Estimated by a model fitted to DFT

With ML-r2SCAN+rVV10, we obtain for hexagonal Zr(101̄0) on hexagonal Ho(0001) a work of separation of 2.88 J/m².
Calculations on cubic BaNbO₃(110) on cubic BeSe(110) with ML-r2SCAN+rVV10 (remark: this method failed a lab check: work of separation) yield a work of separation of 1.36 J/m².
With ML-r2SCAN+rVV10, we obtain for orthorhombic LiC(101) on monoclinic Ga₄GeO₈(001) a work of separation of 0.87 J/m².
With ML-r2SCAN+rVV10, we obtain for the interface between Ga(010) and Ti₂N(111) (anti-rutile structure) (remark: this method has passed no lab check, and failed one on pairs that react) a work of separation of 2.35 J/m².
Calculations on cubic HoTl(110) on trigonal La₂O₃(011̄1) with ML-r2SCAN+rVV10 (remark: this method failed a lab check: work of separation) yield a work of separation of 1.38 J/m².
With ML-r2SCAN+rVV10, we obtain for orthorhombic BaI₂(001) on trigonal SrGeTeO₆(112̄0) a work of separation of 0.69 J/m².
With ML-r2SCAN+rVV10, we obtain for TiSi₂(010) [Fddd] on monoclinic MoO₂(101̄) a work of separation of 2.6 J/m².
With ML-r2SCAN+rVV10, we obtain for the interface between Li(110) and Ga₂O₃(010) (β-gallia structure) (remark: this method failed a lab check: a work of adhesion's change between two substrates) a work of separation of 3.06 J/m².
Calculations on α2-Ti₃Al(101̄0) on cubic CuI(100) with ML-r2SCAN+rVV10 (remark: this method failed a lab check: work of separation) yield a work of separation of 1.71 J/m².
With ML-r2SCAN+rVV10, we obtain for Fm-3m GeTe(110) on Fd-3m Ca2Nb2O7(110) a work of separation of 0.44 J/m².
With ML-r2SCAN+rVV10, we obtain for cubic CsAu(110) on orthorhombic CaZrO₃(001) a work of separation of 0.81 J/m².
Calculations on hexagonal Zr₅Al₃C(101̄0) on tetragonal BaWO₄(001) with ML-r2SCAN+rVV10 (remark: this method failed a lab check: work of separation) yield a work of separation of 0.92 J/m².
Calculations on monoclinic NbSe₃(101̄) on cubic PdCu₃(110) with ML-r2SCAN+rVV10 yield a work of separation of 1.28 J/m².
With ML-r2SCAN+rVV10, we obtain for tetragonal Ti₅Si₄(101) on cubic InSb(110) (remark: this method failed a lab check: work of separation) a work of separation of 1.9 J/m².
Calculations on hexagonal ScB₂(101̄1) on orthorhombic PtSi(100) with ML-r2SCAN+rVV10 yield a work of separation of 3.14 J/m².
With ML-r2SCAN+rVV10, we obtain for cubic VH₂(110) on orthorhombic Sr₃GeO(100) (remark: this method failed a lab check: work of separation) a work of separation of 1.16 J/m².
Calculations on tetragonal SrNb₄O₆(001) on AuCu3-type TmIn₃(100) with ML-r2SCAN+rVV10 yield a work of separation of 1.3 J/m².
With ML-r2SCAN+rVV10, we obtain for 1T-PtTe₂(0001) on scheelite-type CaZnF₄(001) (remark: this method failed a lab check: work of separation) a work of separation of 0.26 J/m².
With ML-r2SCAN+rVV10, we obtain for P42/mnm IrO2(101) on P-3m1 CaMg2As2(10-11) (remark: this method failed a lab check: work of separation) a work of separation of 1.61 J/m².
With ML-r2SCAN+rVV10, we obtain for fcc Pt(111) on rhombohedral Fe₂O₃(011̄2) (remark: this method failed a lab check: work of separation) a work of separation of 1.83 J/m².
Calculations on tetragonal NdOBr(001) on orthorhombic FeSe₂(101) with ML-r2SCAN+rVV10 yield a work of separation of 0.48 J/m².
With ML-r2SCAN+rVV10, we obtain for hexagonal C(0001) on hexagonal BaAgP(0001) (remark: this method failed a lab check: work of separation) a work of separation of 0.53 J/m².
Calculations on bcc Li(111) on α-V₃S(110) with ML-r2SCAN+rVV10 yield a work of separation of 1.71 J/m².
Calculations on cubic NbO(110) on bcc Na(111) with ML-r2SCAN+rVV10 yield a work of separation of 0.83 J/m².